Surrogate-model predictions

Crystal; Theory; Remark; Interface separation energy [J/m2]
Cmcm CaTi2O4(010) on Pm-3m MgAu(110); ML-r²SCAN+rVV10; -; 1.69
pyrochlore Ca2Ta2O7(100) with a tetragonal TiAlN2(001) [rock salt (100)] overlayer; ML-r²SCAN+rVV10; this method failed a lab check: work of separation; 1.09
orthorhombic OsAs2(101) with a cubic Xe(110) overlayer; ML-r²SCAN+rVV10; -; 0.25
Im-3m Ra(110) on Fd-3m LuRh2(110); ML-r²SCAN+rVV10; -; 2.1
trigonal SrGeTeO6(0001) with an orthorhombic OsP2(001) overlayer; ML-r²SCAN+rVV10; -; 0.61
orthorhombic Ca3SiO(110) with a cubic RhSi(111) overlayer; ML-r²SCAN+rVV10; this method failed a lab check: work of separation; 2.48
tetragonal GeO2(110) with a rhombohedral Ni3Se2(11-20) overlayer; ML-r²SCAN+rVV10; this method failed a lab check: work of separation; 1.52
orthorhombic antiperovskite Sr3SiO(010) with a tetragonal Nb5Si3(100) overlayer; ML-r²SCAN+rVV10; this method failed a lab check: work of separation; 1.68
tetragonal Ba2CaWO6(001) with a stannite Cu2CdGeTe4(001) overlayer; ML-r²SCAN+rVV10; -; 1.01
fcc Al(111) with a TiSi2(010) (Fddd) overlayer; ML-r²SCAN+rVV10; -; 2.55
rhombohedral NaYS2(10-14) with an orthorhombic Nb2C(100) overlayer; ML-r²SCAN+rVV10; this method failed a lab check: work of separation; 1.31
cubic Rb2SnCl6(110) with a cubic V3Sn(110) overlayer; ML-r²SCAN+rVV10; this method failed a lab check: work of separation; 1.82
orthorhombic Ag3Sn(001) with a CsCl-type NdCd(100) overlayer; ML-r²SCAN+rVV10; -; 2.17
Fm-3m ScSb(100) on Im-3m V(100); ML-r²SCAN+rVV10; -; 3.13
cubic CsBr(110) with a rhombohedral Sb2Te3(0001) overlayer; ML-r²SCAN+rVV10; -; 0.23
orthorhombic SiS2(110) with an orthorhombic Cu3Sn(001) overlayer; ML-r²SCAN+rVV10; this method failed a lab check: work of separation; 0.27